Crystal; Space group; Method; Result
BiCoO₄; P2/c; ML-r²SCAN; phonon contribution to the Helmholtz free energy (T = 200 K) 54.1 meV atom⁻¹
SnV₄C₂; R3̄m; ML-r²SCAN; ε2^inter(5 eV) 12.7
ZnSnF₅; C2/c; ML-r2SCAN+U shifted to the HSE06 gap; theoretical maximum power conversion efficiency of a 0.5 μm thick solar cell from direct absorption 0.3 %
OsTh₃C₃; Cmcm; ML-r²SCAN; Debye-averaged speed of sound 2.67 km s⁻¹
Ba2Ga2Sn2P; C2/m; ML-r²SCAN; estimated electronic band gap Eg with SOC included 0.00 eV
Sn₂Ag₃Cd₂ZnMg₃₂Ba₂; Cmmm; ML-r²SCAN; second-order elastic constant C33 73 GPa
InCuNiGa; P1; ML-r²SCAN; VLT (10 nm film) 21.3 %
ZnTi₂Rb₄SeO₁₀; P2₁/m; ML-r²SCAN; phonon contribution to the Helmholtz free energy (T = 600 K) -90 meV atom⁻¹
AgIrSc₄; P4/mmm; ML-r²SCAN; lowest plasmon energy 12.3 eV
Rh₆LaCa₂; P6/mmm; ML-r²SCAN; ε2^inter(1.5 eV) 32.9
Sc4In4Sn2Te9; Pbam; ML-r2SCAN+rVV10 shifted to the HSE06 gap; n∞ 3.91
MoAlO₄; I4₁md; ML-r2SCAN+U+rVV10; largest local moment 0.57 μ_B